Surrogate-model predictions

compound; symmetry; system; functional; migration barrier [eV]
TiN; Fm-3m; B migration by the vacancy mechanism, rock-salt, on Ti's site, paired with a vacancy of Ti; ML-estimated DFT-r2SCAN; 2.96
ZnS; F-43m, no. 216; Nb–vacancy pair moving on the Zn sublattice, zinc-blende, q = 0; ML-DFT-r2SCAN; 1.6
ordered Si0.5Ge0.5; F-43m, no. 216; interstitial Al (Al_i) diffusion, ordered zinc-blende, q = +3; ML-DFT-HSE06; 0.89
LiTaO3; R3c, no. 161; interstitial Fe (Fe_i) diffusion, rhombohedral, q = 0; ML-DFT-HSE06; 0.78
Nb; Im-3m, no. 229; As–vacancy pair moving on the Nb sublattice, bcc; ML-estimated DFT-r2SCAN; 1.07
BeO; P63mc, no. 186; As–vacancy pair moving on the Be sublattice, wurtzite, q = +1; surrogate DFT-r2SCAN; 2.64
ZrSiO4; I41/amd, no. 141; interstitial In (In_i) diffusion, zircon-type, q = +3; ML-estimated DFT-r2SCAN; 0.42
HfO2; Pca21, no. 29; interstitial As (As_i) diffusion, polar orthorhombic, q = +1; estimated DFT-HSE06; 1.42
Ga2O3; C2/m, no. 12; interstitial As (As_i) diffusion, β-phase, q = +1; estimated DFT-HSE06; 0.58
BN; P63/mmc, no. 194; Se–vacancy pair moving on the N sublattice, hexagonal, q = 0; ML-predicted DFT-r2SCAN; 6
AlN; P63mc; Ta migration by the interstitial mechanism, wurtzite, charge +3; surrogate DFT-r2SCAN; 1.77
Si2N2O; Cmc21, no. 36; interstitial Fe (Fe_i) diffusion, orthorhombic, q = +1; estimated DFT-HSE06; 0.44